Surrogate-model predictions for real and hypothetical materials (not first-principles results):

ML-r²SCAN with hybrid band edges run on Ge₀.₇Nb₀.₃O₂.₁₅–GaAs interface (remark: a learned potential made the glass; this method failed a lab check) finished: CBO (insulator relative to the semiconductor) = 1.08 eV
ML-r²SCAN run on Sr2ZnTeO6 (P1) finished: ΔHf = -2.17 eV/atom
ML-r²SCAN+rVV10 with HSE06 band edges run on single-layer Bi₂Se₃/Ag(111) interface (remark: this method failed a lab check) finished: electron barrier height = -0.89 eV
ML-r²SCAN, quasi-harmonic to first order run on Ca₃P₂O₈ (R-3) finished: average linear CTE at 300 K (r2SCAN) = 14.4 ×10⁻⁶ K⁻¹
ML-r²SCAN run on BeLi₂GeS₄ (I-42m), interchange of one Li atom and one Be atom, charge: 0 finished: antisite pair formation energy (nearby sites) = 0.68 eV
ML-r²SCAN+rVV10 run on amorphous Al45Mg24Si22Fe9 oxide (remark: a learned potential made the glass) finished: E = 114 GPa
ML-HSE run on Sc2Ni3Zn (P63/mmc) finished: predicted band gap = 0.00 eV
ML-r²SCAN run on SiO₂ covered by crystalline Ta₃ZrN₄ (remark: a learned potential made the glass; this method failed a lab check) finished: EWF = 4.61 eV
ML-r²SCAN with hybrid band edges run on amorphous Mg0.5Dy0.5O1.07N0.12 on 4H-SiC (remark: a learned potential made the glass; this method failed a lab check; 4f levels left out) finished: CBO (insulator relative to the semiconductor) = -0.17 eV
ML-r²SCAN run on amorphous As22Sb24Te32Se22 (remark: a learned potential made the glass) finished: total dielectric constant (electronic + ionic) = 29.8
ML-r²SCAN run on largely disordered Hf3Au on amorphous ZrO2 (remark: a learned potential made the glass) finished: unrelaxed work of separation = 4.45 J/m²
ML-r²SCAN run on AlCd₂BiO₆ (R3), interchange of one Cd atom and one Al atom, charge: 0 finished: antisite pair formation energy (nearby sites) = 1.33 eV